Rough figures, taken from calculations and perturbed at random

approximate r2SCAN run on zincblende BN [F-43m], diffusion of interstitial Ca, q = +2 (remark: In r2SCAN a form with the displaced host atom further from the guest, or the host further rearranged, lies up to 0.3 eV below the lowest compact form) finished: three-dimensional migration energy = 2.52 eV
approximate HSE06 run on monoclinic HfO2, Al_Hf–La_Hf pair finished: pair binding energy (> 0 is attractive) for Al_Hf^1- + La_Hf^1- -> (Al_Hf-La_Hf)^2- = 0.44 eV
approximate r2SCAN run on wurtzite GaN [P63mc], diffusion of interstitial Sb, q = +3 (remark: In r2SCAN another form that isn't compact lies up to 0.1 eV below the one that the barrier counts from) finished: migration energy in the (0 0 1) plane = 1.76 eV
approximate HSE06 run on 4H-SiC [P63mc], Sc_Si–V_C pair finished: pair binding energy (> 0 is attractive) for Sc_Si^1- + V_C^0 -> (Sc_Si-V_C)^1- = 2.68 eV
approximate HSE06 run on HfZrO4 [Pc], C on O's site next to Ga on Hf's site, an ordered alloy (remark: the host may rearrange around C_O(+4)) finished: pair binding energy (> 0 is attractive) for EF at midgap = 2.55 eV
approximate HSE06 run on monoclinic Ga2O3, Li_Ga–Sn_Ga pair finished: pair binding energy (> 0 is attractive) for Fermi level at the host's own trapped hole's level = -0.03 eV